Estimates for ideal, clean interfaces

YPd3 (100) grown on Cu3TaTe4 (100); surrogate r2SCAN+rVV10 (remark: this method failed a lab check: work of separation); ideal work of separation: 1.76 J m⁻²
ZrSi (001) grown on Ta5Si3 (110); surrogate r2SCAN+rVV10; ideal work of separation: 4.29 J m⁻²
Fm-3m Rh(100) on P4/mmm TaRu(101); surrogate r2SCAN+rVV10; ideal work of separation: 5.61 J m⁻²
film of Sc (0001) on TiO2-ended BaTiO3 (001); surrogate r2SCAN+rVV10 (remark: this method failed a lab check: a work of adhesion's change between two substrates); ideal work of separation: 3.17 J m⁻²
Cmcm YSi(010) on R-3m MoB2(10-14); surrogate r2SCAN+rVV10; ideal work of separation: 2.38 J m⁻²
SrCN2 (01-12) grown on RbSmO2 (10-14); surrogate r2SCAN+rVV10; ideal work of separation: 0.67 J m⁻²
Pm-3m VIr3(111) on P2/c InNbO4(010); surrogate r2SCAN+rVV10 (remark: this method failed a lab check: work of separation); ideal work of separation: 1.93 J m⁻²
Mo5Si3 (101) grown on ZrTe (10-11); surrogate r2SCAN+rVV10; ideal work of separation: 2.94 J m⁻²
film of Pb (001) on ZrSiO4 (100); surrogate r2SCAN+rVV10 (remark: this method failed a lab check: a work of adhesion's change between two substrates); ideal work of separation: 0.45 J m⁻²
Ag (100) grown on ScPt3 (110); surrogate r2SCAN+rVV10; ideal work of separation: 3.18 J m⁻²
Ag (110) grown on NbSb2 (20-1); surrogate r2SCAN+rVV10; ideal work of separation: 1.59 J m⁻²
Zr3Te (100) grown on hexagonal NbN (10-10); surrogate r2SCAN+rVV10; ideal work of separation: 2.8 J m⁻²
Zr2Si (101) grown on NbO (100); surrogate r2SCAN+rVV10; ideal work of separation: 3.08 J m⁻²
TiRu (100) grown on AcH2 (110); surrogate r2SCAN+rVV10; ideal work of separation: 2.45 J m⁻²
film of Ca (111) on RhSi (001); surrogate r2SCAN+rVV10 (remark: this method has passed no lab check, and failed one on pairs that react); ideal work of separation: 2.57 J m⁻²
CaS (100) grown on Ba5Sb4 (100); surrogate r2SCAN+rVV10; ideal work of separation: 0.49 J m⁻²
MoP (10-11) grown on NbB2 (10-11); surrogate r2SCAN+rVV10; ideal work of separation: 4.18 J m⁻²
film of Zn (0001) on MoB2 (10−14); surrogate r2SCAN+rVV10 (remark: this method has passed no lab check, and failed one on pairs that react); ideal work of separation: 2.05 J m⁻²
HfSiS (001) grown on ZrSi2 (001); surrogate r2SCAN+rVV10; ideal work of separation: 0.8 J m⁻²
R-3m PtCoO2(01-12) on Cmc21 BaZnF4(010); surrogate r2SCAN+rVV10 (remark: this method failed a lab check: work of separation); ideal work of separation: 0.73 J m⁻²
MoGe2 (101) grown on AlInN2 (010) [wurtzite (10-10)]; surrogate r2SCAN+rVV10 (remark: this method failed a lab check: work of separation); ideal work of separation: 2.81 J m⁻²
In (101) grown on Ga3PO7 (11-20); surrogate r2SCAN+rVV10 (remark: this method failed a lab check: work of separation); ideal work of separation: 1.58 J m⁻²
film of Y (0001) on BeO (11−20); surrogate r2SCAN+rVV10 (remark: this method failed a lab check: a work of adhesion's change between two substrates); ideal work of separation: 1.2 J m⁻²
PtSi (101) grown on Ir (100); surrogate r2SCAN+rVV10; ideal work of separation: 4.27 J m⁻²